# Machine-learning estimates for possibly hypothetical materials

Calculations on the NbN/Ga$_2$AsP(110) metal-semiconductor junction with ML-r2SCAN yield an interface energy per unit area of 0.79 J m-2. With ML-r2SCAN, we obtain for a (104)-oriented surface of ZrTi$_2$InC (space group P4/mmm) a work function φ of 3.67 eV. With ML-rev-vdW-DF2, we obtain for MgZnTc$_4$O$_{16}$ (space group R3) a formation energy per atom of -1.64 eV/atom. With an ML model of a learned potential, we obtain for amorphous Si56Al24La20 oxide a density of 3.24 g/cc. With ML-RPBE, we obtain for a (40$\bar{1}$)-oriented surface of Ir$_4$Tl$_3$ (space group C2/c) a surface energy γ of 0.52 J m-2. Calculations on Cs$_2$TlAsBr$_6$ (space group Fm$\bar{3}$m) with ML-HSE06 yield an estimated E$_{gap}$ of 1.21 eV. With ML-r2SCAN, we obtain for Y$_3$Sc$_5$S$_8$ (space group R$\bar{3}$m) an estimated E$_{gap}$ of 0.00 eV. Calculations on BaSrYNbO$_6$ (space group P2$_1$) with ML-r2SCAN+rVV10 yield a shear elastic modulus of 75 GPa. With ML-r2SCAN+rVV10, we obtain for BBi (space group Cmme) a ħω_p of 5.90 eV. With ML-r2SCAN, we obtain for the (0001) surface of Ho3Rh7Si2 (space group R-3m) a work function φ of 3.20 eV. Calculations on Li(110) on TeO2(101) (paratellurite structure) with ML-r2SCAN+rVV10 with HSE06 band edges yield a Schottky barrier to the conduction band of 1.24 eV. Calculations on C$_8$H$_6$CuN$_8$ (space group C2/c) with ML-r2SCAN+rVV10 yield an electron effective mass of 24.4 m_0. Calculations on BaNbO$_3$(111) on Mg$_3$Sb$_2$(01$\bar{1}$1), fit 2 with ML-r2SCAN+rVV10 with HSE06 band edges (remark: this method failed a lab check) yield a Schottky barrier to the conduction band of -0.04 eV. Calculations on a (10$\bar{1}$1)-oriented surface of ScV$_2$ (space group P6/mmm) with ML-r2SCAN yield a work function φ of 3.58 eV. Calculations on LaSBr (space group Pmmn) with ML-HSE06 yield an optical dielectric constant of 4.04. Calculations on amorphous Mo44Al20W36 with ML-r2SCAN (remark: a learned potential made the glass) yield an energy of formation from the elements of 0.22 eV/atom.